All results below come from a machine-learned surrogate that estimates what the named method would give; none is a calculation or measurement. Some random noise has been added.

In the case of rutile SnO2 containing the Sc interstitial and an interstitial S atom as nearest neighbours, the neutral-pair binding energy from ML-predicted HSE06 is 2.3 eV.
For the Ti interstitial located at the Si(001)/amorphous Ga2O3 boundary (remark: an idealized interface; a learned potential made the glass), we find the ML-predicted r2SCAN interfacial dopant segregation energy to be -1.4 eV.
Checked the ML-predicted HSE06 binding energy for the nearest-neighbour configuration of O at an interstitial site and Se at a site normally held by O in ZrSiO4 (remark: all defects neutral) and got 0.61 eV.
Going by ML-predicted HSE06, the binding energy (neutral pair relative to its separate neutral parts, positive if bound) for interstitial F in the first coordination shell of the Si-on-As substitution in GaAs should be 1.6 eV.
Question: For an extra Cr atom between lattice sites sitting between the Cr (bcc) film and the Ge(001) surface (remark: an idealized interface), what is the segregation energy (best interface site versus semiconductor bulk, negative values favour pile-up) in ML-predicted r2SCAN? Answer: -3.70 eV.
The ML-predicted HSE06 value of the association energy (energy released on pairing, with all species neutral) for an extra W atom between lattice sites and an interstitial Ta atom on neighbouring sites in zircon, ZrSiO4 is 1.13 eV.
The ML-predicted HSE06 pair binding strength (energy by which the neutral pair lies below its separate neutral constituents) for the nearest-neighbour configuration of the Cl-on-S substitution and one Si atom in place of a host S atom in monolayer WS2 is 1.95 eV.
